Approximate values: calculated results with some random noise added.

Result for interstitial Ta diffusion in garnet Y3Al5O12 (Ia-3d, cubic, net charge +5) (remark: In r2SCAN a form with the displaced host atom further from the guest, or the host further rearranged, lies up to 0.5 eV below the lowest compact form), approximate HSE level, energy barrier for three-dimensional migration: 1.90 eV.
The approximate r2SCAN+rVV10 with HSE06 band edges value of the valence band offset (FeAs2 relative to CsCuO) for Pnnm FeAs2(010) on Cmcm CsCuO(110) is about -0.80 eV.
Approximate r²SCAN maximum saddle-point energy of jumps in which the solute moves for vacancy-assisted diffusion of substitutional C on O sites in polar orthorhombic hafnia (Pca2_1, orthorhombic, doubly negative): 2.7 eV.
The approximate HSE result for the Eb (Y(Hf)^{-} + Y(Hf)^{0} -> (Y(Hf)–Y(Hf))^{-}, positive if bound) of a pair made of a substitutional Y impurity at the Hf site and a substitutional Y impurity at the Hf site in tetragonal hafnium orthosilicate (I4_1/amd, tetragonal) is 0.30 eV.
Estimated work per unit area to separate the interface without relaxation for Co3Zr on a-HfSiO4 (remark: a learned potential made the glass) (approximate r²SCAN): about 1.7 J/m2.
Checked the approximate r2SCAN+rVV10 with HSE06 band edges p-type Schottky barrier height for monolayer GeS on Pb(111) (remark: this method failed a lab check: a barrier's change between two contacts, against spectra) and got 0.96 eV.
In the approximate PBE0 description of a pair made of a substitutional C impurity at the B site and a N monovacancy in zincblende boron nitride (remark: C_B–v_N(-2) can rearrange into a lower defect; the host may rearrange around C_B–v_N(-2); C_B–v_N can rearrange into a lower defect; v_N can rearrange into a lower defect), the Eb (C(B)^{-} + V(N)^{-} -> (C(B)–V(N))^{2-}, positive if bound) is 3.2 eV.
What does approximate HSE06+SOC give for the conduction band offset (Hg0.125Zn0.125Mg0.75Te relative to In0.625Al0.375Sb) of the Al0.375In0.625Sb/Hg0.125Zn0.125Mg0.75Te interface, pseudomorphic on InSb(110) (remark: this method failed a lab check: barrier for electrons)? about 0.71 eV.
The approximate r²SCAN result for the segregation free energy at grain boundaries (ΔF_seg) of Cu dissolved in Pt at 500 K is about 0.22 eV.
With the approximate HSE functional, the barrier to migration in the [0 1 0] direction for vacancy-assisted diffusion of substitutional Ti on Ga sites in β-gallium(III) oxide (C2/m, monoclinic, doubly negative) works out to 2.08 eV.
With the approximate r²SCAN functional, the metastable (0/−) thermodynamic transition level above the valence band edge for a pair made of a substitutional Y impurity at the Zr site and a H interstitial defect in monoclinic ordered Hf0.5Zr0.5O2 (Pc, monoclinic, ordered alloy phase) works out to about 4.24 eV.
System: P-4m2 AlInAs2(112) [zincblende (110)] on I4/mmm Ba2ZrS4(001); functional: approximate r2SCAN+rVV10; work of separation W_sep: about 0.12 J/m2.
Note that the approximate r²SCAN interface segregation energy E_seg with respect to bulk Ge for Se_Ge or Se_Si at the Ge/Si(110) interface (2D concentration of 0.8×10¹⁴ atoms per cm²) is about 0.03 eV.
Approximate r²SCAN E_f^vac for vacancy-assisted diffusion of substitutional Al on Ru sites in hcp ruthenium metal (P6_3/mmc, hexagonal): 2.4 eV.
